Learned estimates of DFT results for known or invented materials (not simulated directly)

## Ce2Cu7Al3 (P21/m, No. 11)
ML-r²SCAN results
hyperbolic spectral bandwidth Δ(ħω): 0.00 eV

## Dy9Sc3C2Se6S2 (Cmcm, No. 63)
ML-r²SCAN results
hyperbolic spectral bandwidth Δ(ħω): 0.00 eV

## Ho6Hf2Cu9Sn8 (R3)
ML-r²SCAN results
hyperbolic spectral bandwidth Δ(ħω): 0.00 eV

## Ca2NiCuN (P4/mmm, No. 123)
ML-r²SCAN results
hyperbolic spectral bandwidth Δ(ħω): 0.00 eV

## Ta2VFe3Pd4Rh2 (P4/mmm)
ML-r²SCAN results
hyperbolic spectral bandwidth Δ(ħω): 0.00 eV

## BaY2Ga4Ta (R-3m, No. 166)
ML-r²SCAN results
hyperbolic spectral bandwidth Δ(ħω): 0.00 eV

## FeCo6CuNi2 (P-31c, No. 163)
ML-r²SCAN results
hyperbolic spectral bandwidth Δ(ħω): 0.00 eV

## MnCo3 (P-6m2)
ML-r²SCAN results
hyperbolic spectral bandwidth Δ(ħω): 0.00 eV

## Mo2Pd (I41/amd, No. 141)
ML-r²SCAN results
hyperbolic spectral bandwidth Δ(ħω): 0.00 eV

## Ba2Pd3NiGa4 (P-4m2, No. 115)
ML-r²SCAN results
hyperbolic spectral bandwidth Δ(ħω): 0.00 eV

## PdAu8Al6 (R-3, No. 148)
ML-r²SCAN results
hyperbolic spectral bandwidth Δ(ħω): 0.00 eV

## Ca2YIn2Bi4 (C2/m)
ML-r2SCAN+rVV10 results
hyperbolic spectral bandwidth Δ(ħω): 0.02 eV